Output of a DFT surrogate for real and hypothetical materials (not calculations):

Compound, Space group, System, Theory, Remark, (0/1+) donor level above the valence band [eV]
SiC, #186, N_C, ML-HSE06, further charges may be stable, 2.94
WB3As5, #186, Vac_B, ML-r2SCAN with HSE06 band edges, further charges may be stable, 0.19
CdSiAsN, #9, Vac_Si, ML-HSE06, further charges may be stable, 0.86
BiRhSe, #198, H_i, ML-DD-RSH-CAM, further charges may be stable, 0.59
C18H14BrN, #1, Vac_N, ML-DD-RSH-CAM, further charges may be stable, 0.94
PbCl2-type CaF2, -, Gd_Ca, ML-r2SCAN with HSE06 band edges, further charges may be stable; 4f levels left out, 8.54
Mg2Ge2As3P, #5, Vac_P, ML-HSE06, further charges may be stable, 0.51
ZrO2, #14, F_O, ML-r2SCAN with HSE06 band edges, further charges may be stable, 4.94
Si2Te3S, #8, S_i, ML-DD-RSH-CAM, further charges may be stable, 0.25
wurtzite-derived Mg2PN3, -, vanadium atom occupying a magnesium lattice site, ML-r2SCAN with HSE06 band edges, further charges may be stable, 2.56
InGa7O12, P-1, Mg on Ga's site, ML-HSE06, further charges may be stable, 0.28
CeHgF6, #225, F_i, ML-HSE06, further charges may be stable, 0.70